Machine-learning estimates, not calculations

Q: What does surrogate r2SCAN+rVV10 give for Cu3Au(111) on Ti2N(110) (anti-rutile structure) (remark: this method has passed no lab check, and failed one on pairs that react)?
A: The work of separation is 3.21 J/m².

Q: What does surrogate r2SCAN+rVV10 give for Cmcm YSi(001) covered by P4̄2₁c Pd₄S(100)?
A: The work of separation is 3.83 J/m².

Q: What does surrogate r2SCAN+rVV10 give for R3̄m RbNdS₂(0001) covered by Pnma Cr₃C₂(001) (remark: this method failed a lab check: work of separation)?
A: The work of separation is 0.37 J/m².

Task: estimate the surrogate r2SCAN+rVV10 result for I4/mmm Ca₄P₂O(001) covered by Pm3̄m ThRh₃(100) (remark: this method failed a lab check: work of separation).
Answer: work of separation 2.6 J/m²

Q: What does surrogate r2SCAN+rVV10 give for P4̄m2 AlGaAs₂(001) [zincblende (100)] covered by Fd3̄m Ge(100)?
A: The work of separation is 1.09 J/m².

Q: What does surrogate r2SCAN+rVV10 give for Pm-3m HoTl(100) on Pnma Ca3AsN(100) (remark: this method failed a lab check: work of separation)?
A: The work of separation is 1.69 J/m².

Task: estimate the surrogate r2SCAN+rVV10 result for Pm-3m BaMoO3(111) on P63/mmc Hf(10-11).
Answer: work of separation 2.94 J/m²

Task: estimate the surrogate r2SCAN+rVV10 result for P-62m Pt2Ge(10-11) on P-6m2 TaN(10-10).
Answer: work of separation 1.63 J/m²

Task: estimate the surrogate r2SCAN+rVV10 result for I4/mmm VNi3(112) on P-3m1 MgI2(01-11) (remark: this method failed a lab check: work of separation).
Answer: work of separation 1.02 J/m²

Task: estimate the surrogate r2SCAN+rVV10 result for P42/mnm ZnF2(100) on Pmn21 AgCd2GaS4(100).
Answer: work of separation 0.79 J/m²

Q: What does surrogate r2SCAN+rVV10 give for F-43m TiPtSn(100) on P42/mnm GeO2(100)?
A: The work of separation is 0.83 J/m².

Q: What does surrogate r2SCAN+rVV10 give for R-3 Mo3Te4(01-12) on P21/c XeF4(10-2) (remark: this method failed a lab check: work of separation)?
A: The work of separation is 1 J/m².